Sr5ZrGeTe7S2 in P-1, #2 / ML-r2SCAN+rVV10 / hole effective mass: 0.67 m₀
Fr2V2Cd5Sb4Cl2O20 in P-1, #2 / ML-DFT-HSE06 / high-frequency dielectric constant ε_∞: 3.31
K0.5Ag0.5TaO3/La0.5Bi0.5GaO3 on SrTiO3(001) / an ML model of a dielectric-dependent hybrid+SOC (remark: this method failed a lab check) / E_c(La0.5Bi0.5GaO3) - E_c(K0.5Ag0.5TaO3): 1.01 eV
Pd8In2P in P4/mmm, #123 / ML-DFT-PBEsol / ρ(300 K): 12.6 μΩ-cm
TiTa5Mo4 in P4/mmm, #123 / ML-DFT-r2SCAN / shear modulus: 65 GPa
glassy Si-Al-Ta-O-N (cation ratio Si:Al:Ta = 59:25:16, N/(N+O) = 0.33) / ML-DFT-HSE06 (remark: a learned potential made the glass) / predicted gap with tail states: 3.65 eV
SrLa4O6 in Cmcm, #63 / ML-DFT-r2SCAN / predicted bandgap energy: 0.00 eV
Rh(111)/β-gallia-type Al2O3(100) / ML-r2SCAN+rVV10 with HSE06 band edges / electron injection barrier: 3.00 eV
single-layer PdS2/Au(100) / ML-r2SCAN+rVV10 with HSE06 band edges (remark: this method failed a lab check) / electron injection barrier: 0.56 eV
Rb8Am7O16 in P2/c, #13 / ML-DFT-r2SCAN / bulk elastic modulus: 68 GPa
calcium pyrovanadate in C2/m, #12, at 300 K / ML-DFT-r2SCAN / lattice thermal conductivity without isotope scattering: 3.7 W/(m K)
BiAlO3 in R3m, #160, O(i), in the growth that favours it most / ML-r2SCAN+rVV10 with HSE06 band edges (remark: further charges may be stable) / ΔH_f (E_F = E_VBM + E_g/2): 3.24 eV
Y3AlS6 in Pnnm, #58 / ML-vdW-DF-cx / E_form: -1.96 eV per atom
SmRh3Ge2 in Imma / ML-DFT-r2SCAN / bulk elastic modulus: 170 GPa
In0.125Al0.625Ga0.25As0.3125Sb0.6875/In0.1875Al0.8125As0.8125Sb0.1875 on In0.0625Al0.9375As(001) / ML-HSE06+SOC (remark: this method failed a lab check) / E_c(In0.1875Al0.8125As0.8125Sb0.1875) - E_c(In0.125Al0.625Ga0.25As0.3125Sb0.6875): -0.05 eV
La0.5Y0.5Al0.25Ga0.75O3/CaTiO3 interface grown on LaAl0.75Y0.25O3(001) / an ML model of a dielectric-dependent hybrid+SOC (remark: this method failed a lab check) / E_c(CaTiO3) - E_c(La0.5Y0.5Al0.25Ga0.75O3): -2.26 eV
Ti3Pd6Se2S12 in C2/m / ML-r2SCAN+D4 / shear modulus: 19.2 GPa
Si(110) contacted by ScPd2Ga, with segregated Ge / ML-DFT-r2SCAN / energy per unit interface area: 0.51 J/m²
Li8Te2SeS in I4/mmm, #139, Va(S) / ML-r2SCAN with HSE06 band edges (remark: further charges may be stable) / (0/-1) level relative to the valence band maximum: 3.32 eV
Ir(001)/SnO2-terminated BaSnO3(001) / ML-r2SCAN+rVV10 with HSE06 band edges / electron injection barrier: 0.39 eV
Re5Sn2 (110) in I4/mmm, #139 / ML-DFT-r2SCAN / work function φ: 4.60 eV
glassy Sb–Te–Se (2 at.% Sb, 92 at.% Te and 6 at.% Se) / ML-r2SCAN with HSE06's shift (remark: a learned potential made the glass; this method failed a lab check) / predicted Tauc gap: 0.46 eV
AlAs0.25P0.75/Ge interface grown on GaAs(001) / ML-HSE06+SOC (remark: this method failed a lab check) / E_c(Ge) - E_c(AlAs0.25P0.75): 0.34 eV
Ca3Re2Ag2MoO13 in C2, #5 / ML-DFT-HSE06 / ε(0): 15.0
Ba8Ta3NbGa4O24 in P-1, #2 / ML-DFT-r2SCAN / bulk elastic modulus: 162 GPa
V6Ge2Ir4N2O5 in R-3, (0001) surface / ML-DFT-r2SCAN / work function φ: 5.84 eV
amorphous B82Si18 oxynitride with 50% N / ML-r2SCAN+rVV10 (remark: a learned potential made the glass) / formation energy: -1.71 eV per atom
InGa2As3 in Cc, #9, Co(In) / ML-DFT-HSE06 (remark: further charges may be stable) / (0/-1) level relative to the valence band maximum: 0.00 eV
Pd(001) on ZnF2(100) (rutile structure) / ML-r2SCAN+rVV10 with HSE06 band edges / electron injection barrier: 1.88 eV
tin in I41/amd, #141, dilute limit of Sr doping / ML-DFT-r2SCAN / heat of solution with respect to the pure elemental solute: -1.18 eV
Pd6GaAsO in I4mm / ML-DFT-r2SCAN / E_form: -0.51 eV per atom
glassy Ag–Ge–Si–Se (7 at.% Ag, 28 at.% Ge, 34 at.% Si and 31 at.% Se) / ML-r2SCAN with HSE06's shift (remark: a learned potential made the glass; this method failed a lab check) / predicted Tauc gap: 0.68 eV